Surrogate-model predictions

Q: What does ML-estimated r²SCAN+rVV10 give for P42/mnm TaO2(110) on Fm-3m Fe3Al(100)?
A: The work of interfacial separation is 2.75 J/m².

Task: estimate the ML-estimated r²SCAN+rVV10 result for Cmcm YGe(001) on P-31c Ti3O(0001).
Answer: work of interfacial separation 2.69 J/m²

Q: What does ML-estimated r²SCAN+rVV10 give for Fddd Sc2Se3(001) on Pnma Sb2S3(100)?
A: The work of interfacial separation is 0.4 J/m².

Q: What does ML-estimated r²SCAN+rVV10 give for AgMg (110)/ruthenium dioxide (110) (remark: this method has passed no lab check, and failed one on pairs that react)?
A: The work of separation (WoS) is 2.69 J/m².